SnCaF$_{6}$ (P2$_{1}$/c) by ML-HSE06 -> optical permittivity ε$_{opt}$ 1.89
amorphous Ca46Si43Ti11 oxide by ML-r2SCAN (remark: a learned potential made the glass) -> ε(0) 9.9
Sr$_{3}$ICl$_{5}$ (10$\bar{1}$) surface (C2/m) by ML-r2SCAN+rVV10 -> ionisation energy 6.79 eV
Si$_{8}$C$_{8}$H$_{3}$ (11$\bar{2}$0) surface (P6$_{3}$) by ML-r2SCAN -> ionisation energy 5.19 eV
Sr13Te2O15 (I4/mmm) by ML-r2SCAN -> rigidity modulus 44.6 GPa
tetragonal SnO$_{2}$ (100) covered by tetragonal V$_{8}$N (100), lattice match 2 by ML-r2SCAN+rVV10 with HSE06 band edges (remark: this method failed a lab check) -> Schottky barrier Φ$_{n}$ -0.52 eV
BaMg6Si2As2 (R-3m) by ML-r2SCAN -> formation energy -0.61 eV/atom
MgGeS$_{2}$ (Pm) by ML-r2SCAN -> m$_{h}$ 0.37 m₀
inverse spinel nickel indium sulfide (Imma) by ML-r2SCAN (remark: without LO-TO splitting) -> highest-frequency Γ mode without LO–TO splitting 367 1/cm
β-AlGaO$_{3}$/β-Al$_{1.5}$Ga$_{0.5}$O$_{3}$, strained to β-Ga$_{2}$O$_{3}$ (001) by an ML model of a dielectric-dependent hybrid with spin–orbit coupling (remark: this method failed a lab check) -> E$_{c}$(β-Al$_{1.5}$Ga$_{0.5}$O$_{3}$) - E$_{c}$(β-AlGaO$_{3}$) 0.37 eV
Ti$_{2}$AlN on top of AlGaN$_{2}$ (000$\bar{1}$) by ML-r2SCAN -> γ$_{int}$ -2.19 J m⁻²
ordered In$_{0.5}$Ga$_{0.5}$N (I$\bar{4}$2d), Ca-on-Ga substitution by ML-r2SCAN with HSE06 band edges (remark: further charges may be stable) -> (0/-) level relative to the valence band maximum 0.31 eV
a-Zr-La-O (cation ratio Zr:La = 92:8) by ML-r2SCAN (remark: a learned potential made the glass) -> ε(0) 24.3
Co$_{6}$Fe$_{3}$InBe$_{2}$ (R3m) by ML-r2SCAN -> rigidity modulus 94 GPa
amorphous Sm2O3 on InP by ML-r2SCAN with hybrid band edges (remark: a learned potential made the glass; this method failed a lab check; 4f levels left out) -> electron injection barrier 2.11 eV
orthorhombic perovskite CaMnO$_{3}$ (001) grown on rhombohedral Tl$_{2}$O (0001) by ML-r2SCAN+rVV10 with HSE06 band edges -> E$_{v}$(CaMnO$_{3}$) - E$_{v}$(Tl$_{2}$O) -1.85 eV
LaInO3/Ba0.5Sr0.5Hf0.75Ti0.25O3 on Sr0.5Pb0.5SnO3(001) by an ML model of a dielectric-dependent hybrid with spin–orbit coupling (remark: this method failed a lab check) -> E$_{v}$(LaInO$_{3}$) - E$_{v}$(Ba$_{0.5}$Sr$_{0.5}$Hf$_{0.75}$Ti$_{0.25}$O$_{3}$) 0.41 eV
MoCu$_{2}$CoK$_{3}$F$_{12}$ (P4/mmm) by ML-r2SCAN+U (remark: without LO-TO splitting) -> highest-frequency Γ mode without LO–TO splitting 557 1/cm
cubic PbS (111) grown on orthorhombic K$_{2}$PtS$_{2}$ (011) by ML-r2SCAN+rVV10 with HSE06 band edges -> E$_{v}$(PbS) - E$_{v}$(K$_{2}$PtS$_{2}$) 0.66 eV
Ni$_{3}$CrMg$_{6}$BaSbO$_{18}$ (P$\bar{1}$) by ML-r2SCAN+U -> conduction-band effective mass 8.3 m₀
Zr2V4Zn3C3 (C2/c) by ML-r2SCAN -> estimated band gap 0.00 eV
β-Al$_{1.5}$In$_{0.5}$O$_{3}$/β-Al$_{0.5}$In$_{0.5}$GaO$_{3}$, strained to β-In$_{0.25}$Ga$_{1.75}$O$_{3}$ (010) by an ML model of a dielectric-dependent hybrid with spin–orbit coupling (remark: this method failed a lab check) -> E$_{v}$(β-Al$_{1.5}$In$_{0.5}$O$_{3}$) - E$_{v}$(β-Al$_{0.5}$In$_{0.5}$GaO$_{3}$) -0.41 eV
Tl$_{2}$SiP (I$\bar{4}$2d) by ML-HSE06+D3 -> estimated band gap 0.00 eV
amorphous SiO2/HfO2 with an oxide layer of 75% Cs and 25% Te by ML-r2SCAN (remark: a learned potential made the glass; this method failed a lab check; the HfO2 is largely crystalline) -> ΔV$_{th}$ -1.826 V
amorphous Eu2O3 on monolayer WSe2 by ML-r2SCAN with hybrid band edges (remark: a learned potential made the glass; this method failed a lab check) -> electron injection barrier 1.99 eV
CsNa2Cl3·2H2O (C2/c) by ML-r2SCAN -> low-frequency dielectric constant 6.24
LaTa in contact with a-SiO$_{2}$ by ML-r2SCAN (remark: a learned potential made the glass; this method failed a lab check) -> Φ$_{m}$,eff 3.10 eV
rhombohedral CaCN$_{2}$ (11$\bar{2}$0) grown on MgAgAs-type HoAuSn (110) by ML-r2SCAN+rVV10 with HSE06 band edges (remark: 4f levels left out) -> E$_{v}$(CaCN$_{2}$) - E$_{v}$(HoAuSn) -3.02 eV
NaCdB5O9 (P21/c), Bi on Cd's site by ML-r2SCAN with HSE06 band edges (remark: further charges may be stable) -> (0/-) level relative to the valence band maximum 4.93 eV
GaCuRh$_{6}$ (P4/mmm) by ML-r2SCAN -> estimated band gap 0.00 eV
SiS2 (P21/c), O on S's site, in the growth that favours it most by ML-r2SCAN+rVV10 with HSE06 band edges (remark: further charges may be stable) -> E$_{form}$ (E$_{F}$ at midgap) 0.53 eV
BiHo$_{2}$O$_{2}$ (I4/mmm), neutral Ho-site vacancy, Ho-rich by ML-r2SCAN -> defect formation enthalpy ΔH$_{f}$ 7.51 eV